# Values estimated by a neural network for known or invented materials

With ML-r²SCAN, we obtain for a dilute W impurity in fcc Cu an enthalpy of solution from the pure element of 2.6 eV.